The (001) surface of Sm4Fe3B6 in C2/m was studied in ML-r²SCAN, where its WF equals 3.0 eV. A (11-21) slab of Hf-Zr-Ti-Ir compound Hf7Zr4TiIr12 in P63/mmc was studied in ML-r²SCAN, where its WF equals 4.0 eV.